{"formula": "Sr3Al12Ga5Sb15P4", "sg": "Amm2", "xc": "ML-HSE06 with spin-orbit coupling where it matters, over all directions", "mean electron effective mass [m_e]": 0.32}
{"formula": "LiMgPbBr5", "sg": "P4/mmm", "xc": "ML-r2SCAN+rVV10", "mean electron effective mass [m_e]": 0.51}
{"formula": "C₇H₉BrZnN", "sg": "C2/c", "xc": "ML-r2SCAN+rVV10", "mean electron effective mass [m_e]": 5.9}
{"formula": "Cr₃Ba₃Sb₄As₂O₂₄", "sg": "Cm", "xc": "ML-r2SCAN+U", "mean electron effective mass [m_e]": 15.9}
{"formula": "Cu₂NdLiO₄", "sg": "P4₂/mmc", "xc": "ML-DFT-r2SCAN", "mean electron effective mass [m_e]": 1.07}
{"formula": "Ni2NbPuO8", "sg": "Cmmm", "xc": "ML-DFT-r2SCAN", "mean electron effective mass [m_e]": 5.6}
{"formula": "TaTmN₃OF₇", "sg": "P1", "xc": "ML-r2SCAN+rVV10", "mean electron effective mass [m_e]": 15.7}
{"formula": "CrNd₂O₆", "sg": "C2/c", "xc": "ML-HSE06 with spin-orbit coupling where it matters, over all directions", "mean electron effective mass [m_e]": 6.0}